Predictions of a model fitted to DFT for known or invented materials (not first-principles results):

We ran ML-r²SCAN on (Be,Mg)O$_{x}$-inserted amorphous SiO$_{2}$/HfO$_{2}$ (inserted cations: 75% Be, 25% Mg) (remark: a learned potential made the glass; this method failed a lab check; the HfO2 is largely crystalline) and found that its ΔVt is -0.029 V.
When the dilute limit of Rh doping in tantalum (#229) is calculated with ML-r²SCAN, the solution energy relative to the elemental solute is -1.49 eV.
When P replacing S in hexaindium heptasulfide (#11) (Δμ at the growth limit of lowest defect ΔH$_{f}$) is calculated with ML-r2SCAN with HSE06 band edges (remark: further charges may be stable), the formation energy (E$_{F}$ = E$_{g}$/2) is 0.56 eV.
When the SiC(10$\bar{1}$0) (4H type)–Tl(0001) interface is calculated with ML-r2SCAN+rVV10 with HSE06 band edges, the electron injection barrier is 1.71 eV.
When Fm-3m KBr(110) on P21/m SnHf3O7(001) is calculated with ML-r2SCAN+rVV10 with HSE06 band edges, the VBO (KBr − SnHf$_{3}$O$_{7}$) is -1.19 eV.
We ran ML-r2SCAN+rVV10 on a neutral In vacancy in Ca2BiInS5 (Cmmm) (In-rich) and found that its formation energy E$_{f}$ is 4.30 eV.
We ran ML-r2SCAN+rVV10 with HSE06 band edges on Zn(0001) on Al2O3(01−12) (corundum structure) and found that its electron injection barrier is 3.66 eV.
We ran ML-r²SCAN on a neutral missing Ge atom in Au$_{2}$Ge$_{3}$Pd$_{4}$ (#64) (in the germanium-rich limit) and found that its formation energy E$_{f}$ is 0.83 eV.
When Ag$_{3}$GaSc$_{2}$Y$_{2}$ (#8) is calculated with ML-r²SCAN, the ω$_{p}$ is 2.57 eV.
When Ta4CoTe8Pt (P4/ncc) is calculated with ML-HSE06, the estimated band-gap energy is 0.00 eV.
When the (110) facet of O$_{2}$Sn$_{3}$ (#3) is calculated with ML-r²SCAN, the E$_{ads}$(O) from r2SCAN is 0.44 eV.
When the (103) surface of RuWC2 (Pnma) is calculated with ML-r²SCAN, the work function Φ is 4.73 eV.
When an As-on-Se antisite defect in AsLi$_{3}$Se$_{4}$ (#31) is calculated with ML-DD-RSH-CAM (remark: further charges may be stable), the (-1/0) acceptor level above the valence band is 2.06 eV.
We ran ML-r²SCAN on Al$_{9}$Ru$_{2}$Y$_{3}$ (#71) and found that its G is 74 GPa.
When the wurtzite-type ZnO(10$\bar{1}$0)–Fe(110) interface is calculated with ML-r2SCAN+rVV10 (remark: this method failed a lab check), the interfacial cleavage energy is 2.16 J/m^2.
We ran ML-r²SCAN on In$_{4}$La$_{4}$O$_{11}$ (#1) (300 K) and found that its lattice contribution to thermal conductivity in the isotopically pure limit is 1.86 W/(m K).